All values below are estimates from a machine-learned model of what the named method would give, not calculations or measurements. Some random noise has been added.

According to ML-predicted r2SCAN, the dopant segregation energy (best interface site relative to the semiconductor interior, negative if the interface is preferred) for a single Mg atom replacing Ge at the plane of contact between AuZn (relaxed from COD 1510322) and Ge(001) (remark: an idealized interface) equals about -2.1 eV.
Entry for Bi(0001) on V-ended 211 MAX-type V2AlC(0001) with N at an areal density of 5.2 nm^-2 between them (remark: this method has passed no lab check, and failed one on pairs that react): ML-predicted r2SCAN+rVV10 work of separation (relaxed, with the impurity staying on whichever surface gives the lower energy) = about 0.8 J/m².
For a film of Fe(110) on MoB(112) (α-MoB structure) with 6.9 C atoms per square nanometre at the interface (remark: not checked against measurements), the ML-predicted r2SCAN work of separation (relaxed separated slabs minus the joined interface, per unit area, with the impurity on its preferred side) is 3.69 J/m².
The ML-predicted HSE06 functional places the interstitial trapping energy for a vacancy with two Se on neighbouring lattice sites in Si (Fd-3m) with the H interstitial attached (remark: all defects neutral) at about 2.3 eV.
ML-predicted HSE06 | substitutional H on the Te site and an extra Hf atom between lattice sites side by side in CdTe | neutral-pair binding energy (positive when the pair is more stable than its separate neutral parts) | 1.83 eV
Applied to a single O interstitial where amorphous Y0.8Al0.2O1.5 meets Si(001) (remark: an idealized interface; a learned potential made the glass), ML-predicted r2SCAN gives the bulk-to-interface transfer energy (dopant energy at the best interface site minus that in the semiconductor) as -1.8 eV.
Within the ML-predicted HSE06 approximation, the defect-pair binding energy (all species neutral, positive for attraction) for the first-neighbour pair formed by vanadium substituting for Si and substitutional Li on the Si site in Si (Fd-3m) takes the value about 3.1 eV.
We consider the nearest-neighbour pair of one N atom in an interstitial position and the Na_i defect in InP (F-43m), for which the ML-predicted HSE06 binding energy (neutral pair relative to its separate neutral parts, positive if bound) is 1.17 eV.
ML-predicted r2SCAN predicts the bulk-to-interface transfer energy (dopant energy at the best interface site minus that in the semiconductor) for B occupying one Si site in the interfacial region of YTe/Si(111) (remark: an idealized interface) to be about -0.8 eV.
The predicted interstitial trapping energy (energy before capture minus energy after, neutral charge states throughout) for germanium containing an interstitial H atom attached to a dopant-vacancy complex of composition B3V, using ML-predicted HSE06, is about 3.01 eV.
The ML-predicted r2SCAN value of the interface segregation energy (referenced to the dopant inside the semiconductor, negative if the best interface site attracts it) for the Er2Pt (relaxed from COD 1524412)/Si(001) interface with a single B atom replacing Si (remark: an idealized interface) is about -1.01 eV.
